{"formula": "SrBi2Ta2O9 (100)/Sc3InN (100)", "xc": "ML-r²SCAN+rVV10", "remark": "this method failed a lab check", "ideal work of separation [J/m^2]": 3.7}
{"formula": "titanium", "sg": "Im-3m, no. 229", "case": "gallium dissolved at low concentration", "xc": "ML-r2SCAN", "solution energy referenced to the solute's elemental chemical potential [eV]": -1.2}
{"formula": "Ca2Ag2USe6", "sg": "C2/m, no. 12", "xc": "ML-r²SCAN+rVV10", "me* [m₀]": 17}
{"formula": "Ca2Ag5F12", "sg": "P212121", "case": "(010) surface", "xc": "ML-r2SCAN", "ionization potential [eV]": 7.1}
{"formula": "Sr (111) bonded to orthorhombic perovskite-structured SrSnO3 (001)", "xc": "ML-r²SCAN+rVV10 with HSE06 band edges", "n-type barrier height [eV]": -0.3}
{"formula": "FeNiRhCu", "sg": "F-43m, no. 216", "xc": "ML-r2SCAN", "remark": "without LO-TO splitting", "highest-frequency Γ mode without LO–TO splitting [cm-1]": 265}
{"formula": "interface of In0.625Al0.125Ga0.25As with Al0.5625In0.4375As, coherently strained to (110)-oriented InAs", "xc": "ML-HSE06 + spin-orbit coupling", "remark": "this method failed a lab check", "Ev(In0.625Al0.125Ga0.25As) - Ev(In0.4375Al0.5625As) [eV]": 0.2}
{"formula": "SmSF (001)/Rb2PtCl6 (111) stack", "xc": "ML-r²SCAN+rVV10 with HSE06 band edges", "remark": "4f levels left out", "Ev(SmSF) - Ev(Rb2PtCl6) [eV]": 1.0}
{"formula": "YSb on Si (111)", "xc": "ML-r2SCAN", "interface energy [J/m^2]": 0.7}
{"formula": "Pm-3m Sr3SnO(100) on Fm-3m CaO(100)", "xc": "ML-r²SCAN+rVV10 with HSE06 band edges", "remark": "this method failed a lab check", "n-type barrier height [eV]": 2.0}
{"formula": "YSbSe4", "sg": "Cm, no. 8", "xc": "ML-r²SCAN and r²SCAN+rVV10", "static dielectric constant ε0": 24}
{"formula": "La3CrN5", "sg": "I4/mcm", "xc": "ML-r2SCAN", "high-frequency dielectric constant": 10}
{"formula": "(10-11) Sb4TeSe2 surface", "sg": "R-3m, no. 166", "xc": "ML-r²SCAN+D4", "electron work function [eV]": 4.5}
{"formula": "Al4Si2As2Ir", "sg": "P6_3mc, no. 186", "xc": "ML-r2SCAN", "estimated E_gap [eV]": 0.0}
{"formula": "AgInSi2O6", "sg": "C2/c", "case": "(20-1) surface, from the bulk band edges", "xc": "ML-r2SCAN", "ionization potential [eV]": 6.8}
{"formula": "La8Al2C2O7", "sg": "P4332", "xc": "ML-r2SCAN", "compression modulus [GPa]": 106}